Approximate values from a learned model for possibly hypothetical materials (not first-principles results)

When orthorhombic ZnSiN2(010)/monoclinic Ta2O5(100) is calculated with ML-r2SCAN+rVV10 with HSE06 band edges, the Ec(ZnSiN2) - Ec(Ta2O5) is 1.14 eV.
When rhombohedral Rb2Si3O7 (R-3m) is calculated with ML-r²SCAN, the hydrostatic pressure coefficient of the energy gap is 79 meV/GPa.
We ran ML-r²SCAN on tetragonal La2Ir4CuSi3 (P-4m2) and found that its DOS at EF with SOC is 0.498 per eV per atom.
When trigonal HfNiCdAl (P-3m1) is calculated with ML-r²SCAN, the speed of sound (transverse waves) is 2.64 km/s.
We ran ML-r2SCAN+rVV10 on Pm-3m Ba3SnO(100) on Im-3m W(110) and found that its contact potential difference Φ(Ba3SnO) − Φ(W) is -2.15 eV.
When tetragonal Fe4Ir5Au (P4/mmm) is calculated with ML-r²SCAN, the net magnetization is 0.000 μB per atom.
We ran ML-r²SCAN on CaBi6O4(VO4)4 (P-1) and found that its estimated band gap with SOC is 2.89 eV.
When tetragonal Be4SiC3 (P-4m2) is calculated with ML-r²SCAN, the D_calc is 2.80 g cm⁻³.